Q: What does ML-r2SCAN+U+rVV10 give for SrBiGaTiO6 (space group R3, #146)?
A: The energy of formation is -2.6 eV/atom.

Q: What does ML-HSE06 give for thallium hexafluorogermanate (Tl2GeF6) (space group C222, #21)?
A: The electronic permittivity is 2.6.

Q: What does ML-r2SCAN give for a dilute Nb impurity in manganese metal (Mn) (space group I-43m, #217)?
A: The heat of solution from its element is -0.3 eV.

Task: estimate the ML-r2SCAN and HSE06 result for Mn2AuS3 (space group Ibam, #72).
Answer: electronic permittivity 6.5

Task: estimate the ML model of a dielectric-dependent hybrid + spin-orbit coupling result for the interface of Ba0.5Pb0.5Hf0.5Ti0.5O3 with CaZrO3 grown on SrZrO3(001) (remark: this method failed a lab check).
Answer: electron barrier from the first layer into the second 1.6 eV

Q: What does ML-r2SCAN+rVV10 with HSE06 band edges give for single-layer SnS2 supported on ZrSiTe (remark: this method failed a lab check)?
A: The electron barrier is 0.3 eV.

Q: What does ML-r2SCAN+rVV10 with HSE06 band edges give for antifluorite Li2O(111) deposited on trigonal SnS2(0001)?
A: The valence offset (film less substrate) is 1.1 eV.

Q: What does ML-r2SCAN give for CdZr on amorphous ZrO2 with 7 O/nm² between them (remark: a learned potential made the glass; this method failed a lab check)?
A: The effective work function is 3.8 eV.

Q: What does ML-r2SCAN+rVV10 give for Cd3GeSe4 (space group Pmm2, #25)?
A: The hole mass is 0.5 m_e.

Q: What does an ML model of a dielectric-dependent hybrid + spin-orbit coupling give for the interface of YLuO3 with SrSnO3 grown on KTa0.5Nb0.5O3(001) (remark: this method failed a lab check)?
A: The hole barrier from the first layer into the second is 1.2 eV.

Task: estimate the ML-r2SCAN result for V3Cr2Al (space group P4/mmm).
Answer: plasma frequency 2.6 eV

Q: What does ML-r2SCAN+rVV10 give for a neutral copper vacancy in Y2Cu2Ag (space group P4/mbm, #127) (in the copper-rich limit)?
A: The defect formation energy is 0.7 eV.

Task: estimate the ML-r2SCAN result for Zr2TaS (space group P4/nmm, #129).
Answer: bulk modulus 106 GPa

Task: estimate the ML-r2SCAN+rVV10 result for amorphous Y70Si19Ca11 oxynitride with 17% N (remark: a learned potential made the glass).
Answer: formation energy -3.3 eV/atom

Task: estimate the ML-r2SCAN+U+rVV10 result for CoAsO4·5H2O (space group P-1, #2) (remark: without LO-TO splitting).
Answer: top optical phonon 3634 cm-1

Task: estimate the ML-r2SCAN, quasi-harmonic to first order result for La3ZrN4 (space group C2/c, #15).
Answer: mean linear thermal expansion at 300 K by r2SCAN 9 10⁻⁶/K